Predictions of a model fitted to DFT for materials that may not exist

Crystal  Symmetry  Theory  Density [g/cm³]
V₁₂PtGe₃  Pmmm  ML-r2SCAN meta-GGA  7.9
CeAgF₅  C2/c  ML-r²SCAN+rVV10  4.8